Compound, Space group, Case, Functional, Result
triclinic C9H6Ti2OW2, "P-1, #2", -, ML-r2SCAN+rVV10, mdh* 5 m_e
tetragonal O8Rb2V3, "P4bm, #100", -, ML-r2SCAN+U, ab-plane effective electron mass 8 m_e
orthorhombic CuPd5Zn6, "Cmmm, #65", -, ML-DFT (r2SCAN), reflectance at 650 nm 69 %
SrNbRh, P4/nmm, -, ML-DFT (r2SCAN), reflectance at 633 nm 45 %
tetragonal thallium gallium diselenide, "I4/mcm, #140", -, ML-r2SCAN+rVV10, constant-volume specific heat capacity at 298 K 0.22 kJ/(kg K)
tetragonal Ni5P4Pt2Rh2Sr, "I4_122, #98", -, ML-DFT (r2SCAN), T_ord (mean field) 57 K
monoclinic BeTe3Zn2, "Cc, #9", -, ML-r2SCAN+rVV10, energy separation between the two highest valence bands 0.00 eV
orthorhombic PdSr2Zn, "Cmce, #64", -, ML-DFT (r2SCAN), reflectance at 633 nm 60 %
tetragonal Ca2GaHf3OS6Se, "P4mm, #99", -, ML-hybrid DFT (HSE06), bandgap calculated with spin–orbit coupling (SOC) 0.0 eV
cubic Pb(110) grown on cubic ZrN(100), -, -, ML-r2SCAN+rVV10, shortest interatomic distance across the interface 3.0 Å
monoclinic C14H12N4O3S, "P2_1, #4", (001) surface plane, ML-r2SCAN+rVV10, predicted surface band gap 2.4 eV
orthorhombic BiCd2O6P, "Pnma, #62", -, ML-DFT (r2SCAN), effective mass of electrons along the crystallographic c axis 0.9 m_e
As3O2F5, P2/c, -, ML-hybrid DFT (HSE06), bandgap calculated with spin–orbit coupling (SOC) 5.7 eV
tetragonal In2NiO4, "P4_122, #91", -, ML-r2SCAN+U and HSE06, largest shear piezoelectric strain coefficient 0.30 pC/N
orthorhombic Au3Ba4Sn, "Pmm2, #25", -, ML-DFT (r2SCAN), interband part of Im ε(ω) at a photon energy of 0.75 eV 27
Mn3SiO8, P-4, -, ML-r2SCAN shifted to the HSE06 gap, predicted blueshift of the absorption onset from the bandgap 0.13 eV